Estimates from a network trained on simulations for real and hypothetical materials (not simulated directly).

compound, space group, theory, hole mass [m_e]
Fr2Sb14Te15S9, "P1, triclinic", ML-r²SCAN+rVV10, 1.05